Estimated by a model fitted to DFT

rhombohedral Sr2NI(0001) on a trigonal CaMg2Sb2(0001) substrate by ML-estimated r²SCAN+rVV10 -> work of separation 0.24 J/m2
Ti(0001)/Si2N2O(110) (sinoite structure) interface by ML-estimated r²SCAN+rVV10 (remark: this method failed its lab check) -> work of separation 3.14 J/m2